## (100) monoclinic FeZnInIrTeO8 surface (space group P2_1)
ML-r2SCAN meta-GGA results
ionization energy: 4.86 eV

## (001) tetragonal La2Mg2ZrSi3O13 surface (space group P-42m)
ML-r2SCAN meta-GGA results
ionization energy: 5.87 eV

## (210) orthorhombic HfTeS surface (space group Pnma)
ML-r2SCAN+rVV10 results
ionization energy: 5.47 eV

## (10-10) trigonal Ho2CF2 surface (space group P-3m1)
ML-r2SCAN+rVV10 results
remark: 4f levels left out
ionization energy: 3.88 eV

## (100) orthorhombic Cs9SiSn2Te9 surface (space group Fmm2)
ML-r2SCAN+rVV10 results
ionization energy: 3.12 eV

## (10-4) monoclinic CsBiGeS4 surface (space group P2_1/c)
ML-r2SCAN+rVV10 results
ionization energy: 5.29 eV

## (001) monoclinic Ba2Mg(BO3)2 surface (space group C2/m)
ML-r2SCAN meta-GGA results
ionization energy: 3.81 eV

## (110) orthorhombic BaCoN surface (space group Pnma)
ML-r2SCAN meta-GGA results
ionization energy: 2.12 eV

## (103) tetragonal Cu4ZrS4 surface (space group I-42m)
ML-r2SCAN meta-GGA results
ionization energy: 5.11 eV

## (100) tetragonal Al6I3BrCl2O6 surface (space group I-4)
ML-r2SCAN+rVV10 results
ionization energy: 6.37 eV

## (110) tetragonal ZrSn3O8 surface (space group P-42_1m)
ML-r2SCAN meta-GGA results
ionization energy: 7.65 eV

## NaAg3HfTe4 (space group P-43m), (100) surface
ML-r2SCAN meta-GGA results
ionization energy: 4.40 eV

## (010) orthorhombic Al2SnS5 surface (space group Pbam)
ML-r2SCAN meta-GGA results
ionization energy: 6.71 eV

## (11-22) trigonal NaTaAg6S14 surface (space group P3)
ML-r2SCAN meta-GGA results
ionization energy: 5.00 eV

## (111) monoclinic Li2Ca2ZnGeAs4 surface (space group C2/m)
ML-r2SCAN meta-GGA results
ionization energy: 3.78 eV

## Ca2Ta2O7 (space group Cmcm), (023) surface
ML-r2SCAN meta-GGA results
ionization energy: 6.12 eV